A fitted model's guesses (not calculations).

- Ni6AuZn5 (space group No. 10): ML-r2SCAN average volume per atom 11.9 Å³/atom
- BaGeSeS6 (space group No. 188): ML-HSE06 average volume per atom 26.8 Å³/atom